Machine-learning estimates, not calculations

HfMo2(110) [Fd-3m]/K3AuO(110) [Pm-3m] | surrogate r²SCAN+rVV10 (remark: this method failed a lab check: work of separation) | work of interfacial separation: 2.15 J/m^2
LiGa(100) [Fd-3m]/BaSe(100) [Fm-3m] | surrogate r²SCAN+rVV10 (remark: this method failed a lab check: work of separation) | work of interfacial separation: 0.5 J/m^2
WP2(021) [Cmc21]/Cu3TaS4(100) [P-43m] | surrogate r²SCAN+rVV10 (remark: this method failed a lab check: work of separation) | work of interfacial separation: 0.75 J/m^2
Pt(111) [Fm-3m]/Fe2B(101) [I4/mcm] | surrogate r²SCAN+rVV10 | work of interfacial separation: 4.46 J/m^2
Ag(111) [Fm-3m]/ZrO2(100) [Pca21] | surrogate r²SCAN+rVV10 (remark: this method failed a lab check: work of separation) | work of interfacial separation: 0.7 J/m^2
W(110)/N-terminated Ta2N(0001) (ε-Fe2N type) interface | surrogate r²SCAN+rVV10 (remark: this method has passed no lab check, and failed one on pairs that react) | work of separation (WoS): 4.23 J/m^2
Fm-3m Au(111) on Fm-3m Cs2TeCl6(111) | surrogate r²SCAN+rVV10 (remark: this method failed a lab check: work of separation) | work of interfacial separation: 0.36 J/m^2
HfGeTe4(010) [Cmc21]/CaZrO3(100) [Pnma] | surrogate r²SCAN+rVV10 | work of interfacial separation: 0.4 J/m^2
Cd(0001) [P63/mmc]/TaB2(10-11) [P6/mmm] | surrogate r²SCAN+rVV10 | work of interfacial separation: 1.42 J/m^2
Pm-3m LuMg(110) on Fm-3m HfC(100) | surrogate r²SCAN+rVV10 | work of interfacial separation: 2.27 J/m^2
PrScO3(100) [Pnma]/Bi2S3(100) [Pnma] | surrogate r²SCAN+rVV10 | work of interfacial separation: 0.76 J/m^2
Pt2Si(101) [I4/mmm]/SrMg(111) [Pm-3m] | surrogate r²SCAN+rVV10 | work of interfacial separation: 2.63 J/m^2